Surrogate-model predictions

monoclinic HfO2, single Nb atom replacing Hf in the first coordination shell of W substituting for Hf | estimated HSE06 | binding energy of the 0 complex 0.05 eV